crystal	method	remark	result
Na3AgO2(011)/cubic C(100) stack	ML-r²SCAN+rVV10 with HSE06 band edges	-	band offset VBM(Na3AgO2) − VBM(C) 0.7 eV
I-4 Cu2ZnGeTe4(100) on I4/mmm Sr2TiO4(110)	ML-r²SCAN+rVV10 with HSE06 band edges	-	band offset VBM(Cu2ZnGeTe4) − VBM(Sr2TiO4) 2.6 eV
PbF2(110)/InPO4(112) stack	ML-r²SCAN+rVV10 with HSE06 band edges	-	band offset VBM(PbF2) − VBM(InPO4) 0.3 eV
ZnO(10-10)/BaSrTi2O6(100) [perovskite (110)] stack	ML-r²SCAN+rVV10 with HSE06 band edges	-	band offset VBM(ZnO) − VBM(BaSrTi2O6) 0.3 eV
La2SiO5(100)/WS2(0001) stack	ML-r²SCAN+rVV10 with HSE06 band edges	-	band offset VBM(La2SiO5) − VBM(WS2) -0.8 eV
AlAs(100)/InSb(100) stack	ML-r²SCAN+rVV10 with HSE06 band edges	-	band offset VBM(AlAs) − VBM(InSb) -0.9 eV
Pna21 ZnGeN2(010) on P-4m2 InGaAs2(001) [zincblende (100)]	ML-r²SCAN+rVV10 with HSE06 band edges	-	band offset VBM(ZnGeN2) − VBM(InGaAs2) -1.4 eV
R-3m Bi4Te3(10-11) on Fm-3m BaS(100)	ML-r²SCAN+rVV10 with HSE06 band edges	-	band offset VBM(Bi4Te3) − VBM(BaS) 1.5 eV
Li3As(0001)/YOF(0001) stack	ML-r²SCAN+rVV10 with HSE06 band edges	-	band offset VBM(Li3As) − VBM(YOF) 4.8 eV
Pbca ZnAs(010) on Fm-3m NaCl(100)	ML-r²SCAN+rVV10 with HSE06 band edges	-	band offset VBM(ZnAs) − VBM(NaCl) 3.5 eV
P63/mmc SrAgP(10-12) on P4/nmm LaCuOS(001), fit 3	ML-r²SCAN+rVV10 with HSE06 band edges	-	band offset VBM(SrAgP) − VBM(LaCuOS) 1.2 eV
CuAlS2(101)/TlBiS2(0001) stack	ML-r²SCAN+rVV10 with HSE06 band edges	-	band offset VBM(CuAlS2) − VBM(TlBiS2) -1.2 eV
Fm-3m NaF(100) on Cmc21 ZrGeTe4(010)	ML-r²SCAN+rVV10 with HSE06 band edges	-	band offset VBM(NaF) − VBM(ZrGeTe4) -3.9 eV
LaSeF(10-10)/BaSrTi2O6(110) [perovskite (100)] stack	ML-r²SCAN+rVV10 with HSE06 band edges	-	band offset VBM(LaSeF) − VBM(BaSrTi2O6) 1.5 eV
NaTmS2(0001)/SrO(100) stack	ML-r²SCAN+rVV10 with HSE06 band edges	4f levels left out	band offset VBM(NaTmS2) − VBM(SrO) 0.5 eV
cubic CsPbBr3(100)/Ho2O3(100) stack	ML-r²SCAN+rVV10 with HSE06 band edges	4f levels left out	band offset VBM(CsPbBr3) − VBM(Ho2O3) 2.7 eV